Surrogate-model predictions

* w-AlN, C_Al-N_i: ML-predicted HSE binding energy of the complex for C_Al⁻¹ + N_i⁻³ -> (C_Al–N_i)⁻⁴ (positive = bound) 2.73 eV